formula & space group & system & theory & remark & result \\
\hline
rhombohedral NaRhS₂ (101̄1) & R3̄m, #166 & from the bulk band edges & ML-r2SCAN & - & ionization potential 4.45 eV \\
InAs(110)/CaO(100) & - & - & ML-r2SCAN+rVV10 with HSE06 band edges & - & valence-band offset (InAs minus CaO) 1.72 eV \\
amorphous BAlON (32.7 at.% B, 10.3 at.% Al, 41.6 at.% O and 15.4 at.% N) & - & - & ML-r2SCAN+rVV10 & a learned potential made the glass & dens. 2.20 g/cm^3 \\
Ca4Mg3C5 & C2/m & (010) surface & ML-r2SCAN & - & work function 3.02 eV \\
Mo₃Y/amorphous SiO₂ interface & - & - & ML-r2SCAN & a learned potential made the glass & unrelaxed work of separation 2.40 J m⁻² \\
ZrC/Cd₂SeTe(001) contact & - & - & ML-r2SCAN & - & specific interfacial energy 0.26 J m⁻² \\
monoclinic Pt₈Zn₂Al & C2/m, #12 & - & ML-r2SCAN & - & plasma energy 3.38 eV \\
monoclinic RhSbP & P2₁/c, #14 & carbon at the phosphorus position (C_P) & ML-HSE06 & further charges may be stable & (0/−1) defect level above the top of the valence band 0.00 eV \\